Values estimated by a neural network for possibly hypothetical materials (not simulated directly).

Sc4ZrC4 (C2/m), (001) surface | ML-r²SCAN | E_surf: 1.3 J m⁻²